Estimates from a network trained on simulations for real and hypothetical materials (not first-principles results):

an ML model of a learned potential run on Ge14Sb6Se51S29 glass finished: mass per unit volume = 3.62 g/cm3